Estimates, from a fitted model

Columns: ML-estimated bulk modulus B [GPa]; ML-estimated Debye temperature [kelvins]; ML-estimated melting point T_m [kelvins]; ML-estimated thermal conductivity [W/m·K]; ML-estimated elastic modulus [GPa]
Zn0.9Fe0.1S (zinc iron sulfide) is 75 334 1615 4.79 80
Al1 As1 Ba3 C1 [P63/mmc] is 35.0 185 1261 0.91 45
Ni2PtAu is 203 268 1485 67 170
Ba0.96Pb0.04F2 [Fm-3m] is 56 275 1570 4.02 66
Ti6InFe4Sn intermetallic is 136 391 1543 5.7 160
Sc3.12Zr0.1F0.88 (scandium zirconium fluoride) [Pm-3m] is 76 398 1685 3.53 100
Na2V4O9 is 69 453 1361 3.17 90
VGe (vanadium germanide) is 146 480 1613 7.2 230
RbGaO2 is 74 342 1670 4.24 90
W3Ga7 intermetallic is 158 336 1453 8.8 200
Ta2AlRu2 intermetallic is 235 314 2107 10.7 250
Cl6 Rb2 S1 is 16.0 177 759 0.83 21
EuCoSi3 (europium cobalt silicide) is 95 392 1502 15.4 160
Al2Ge (aluminum germanide) is 71 375 934 41.3 90
Ta2InC (tantalum indium carbide) [P63/mmc] is 205 346 2304 30.1 250
Os3B (osmium boride) is 389 376 2360 19.5 410
Mg2Ba2ZrP4 (magnesium barium zirconium phosphide) is 50 321 1787 1.65 80
GdFe2O4 is 134 433 1779 3.65 140
Fe1.32Ni0.68SiO4 is 142 540 1598 3.02 150
ZnWS3 (zinc tungsten sulfide) is 56 268 1396 4.79 79
Y0.94Gd0.06NbO4 (yttrium gadolinium niobium oxide) is 167 471 2041 3.11 160
Ge1 Hf1 Ta1 Zr1 is 144 260 2240 15.6 180
F2 Te1 is 26.2 200 588 1.89 36
Ca1 Cu3 H2 O10 V2 [C2/m] is 88 436 1204 2.11 100